{"compound": "monoclinic BaIn₂Ag₂GeS₇", "space_group": "#4", "method": "ML-r2SCAN meta-GGA", "absolute value of the hydrostatic piezoelectric charge coefficient [pC/N]": 2.48}
{"compound": "MgBeSe2", "space_group": "Cm", "method": "ML-r2SCAN meta-GGA", "absolute value of the hydrostatic piezoelectric charge coefficient [pC/N]": 0.40}
{"compound": "Cu2CoSiS4", "space_group": "Pmn21", "method": "ML-r2SCAN+U and PBEsol+U", "absolute value of the hydrostatic piezoelectric charge coefficient [pC/N]": 0.39}
{"compound": "half-Heusler NbCoSn", "method": "ML-r2SCAN meta-GGA", "absolute value of the hydrostatic piezoelectric charge coefficient [pC/N]": 0.00}
{"compound": "Ca2Mg2GeSn", "space_group": "P4mm", "method": "ML-r2SCAN meta-GGA", "absolute value of the hydrostatic piezoelectric charge coefficient [pC/N]": 0.12}
{"compound": "orthorhombic Ca₂ScAlS₅", "space_group": "#36", "method": "ML-r2SCAN meta-GGA", "absolute value of the hydrostatic piezoelectric charge coefficient [pC/N]": 10.04}
{"compound": "cubic MgMnCr₄Se₈", "space_group": "#216", "method": "ML-r2SCAN and HSE06", "absolute value of the hydrostatic piezoelectric charge coefficient [pC/N]": 0.00}
{"compound": "tetragonal Cu₂ZnTiO₄", "space_group": "#121", "method": "ML-r2SCAN meta-GGA", "absolute value of the hydrostatic piezoelectric charge coefficient [pC/N]": 0.09}